# Surrogate-model predictions for known or invented materials

ML-r2SCAN+rVV10 run on KGa3Sn9As10 (Cmce) finished: distance to the next valence band = 0.01 eV
ML-r2SCAN meta-GGA run on Rb2InH2Cl3 (Immm) finished: hole density of states mass = 5 m_e
ML-r2SCAN+rVV10 run on monoclinic ZrS3(001)/orthorhombic SrGd2O4(001) interface finished: interface dipole = 0.0 eV
ML-r2SCAN+U run on Zn3Cr4CuS8O32 (P2) finished: universal anisotropy index = 0.5
ML-r2SCAN meta-GGA run on Sr3Pd2Zn9 (Immm) finished: reflectance (450 nm) = 59 %
ML-r2SCAN+U run on Mn3La2Si3O12 (Ia-3d) finished: log moment slope with log volume = 0.0
ML-r2SCAN with HSE06 band edges run on AgNiSbS3 (P212121), Ca-for-Ag substitution (Ca_{Ag}), growth conditions giving the lowest defect formation energy (remark: further charges may be stable) finished: formation energy with Fermi level at valence band top (charge 0) = 1.8 eV
ML-r2SCAN+U run on Mn3V2In5F20 (P63) finished: estimated gap slope with log volume = 1.3 eV
ML-r2SCAN+rVV10 run on amorphous (Nb2O5)0.382(SiO2)0.473(La2O3)0.145 (remark: a learned potential made the glass) finished: mean coordination of the cations = 5.4
ML-r2SCAN meta-GGA run on SrLaGa2 (Amm2) finished: permittivity at 633 nm (ε1) = 3
ML-r2SCAN meta-GGA run on LaPO (Pnma) finished: longitudinal sound speed = 5.1 km/s
ML-r2SCAN+rVV10 and r2SCAN run on InAsS (Cm) finished: hole polaron binding = 18 meV
ML-r2SCAN+rVV10 and r2SCAN run on Ti3Mn3SiNiO12 (P-1) finished: hole polaron mass = 7 m_e
ML-r2SCAN meta-GGA run on Ba3Fe2N2 (P21/m) finished: interband ε2 (0.5 eV) = 18
ML-r2SCAN meta-GGA run on SbAu6BrO8F24 (Cmcm) finished: r2SCAN gap without the coupling = 1.3 eV
ML-r2SCAN meta-GGA run on BaNb2As2 (I4/mmm) finished: lowest plasma frequency = 1.7 eV